Surrogate-model predictions

Within estimated HSE06, a tungsten–chromium defect pair (W$_{\mathrm{Hf}}$–Cr$_{\mathrm{i}}$) in hafnium oxide (HfO$_2$) (Pca2$_1$) (remark: shallow levels aren't counted) is found to have a trap level E$_t$ − E$_v$ (2−/3−) of 5.08 eV.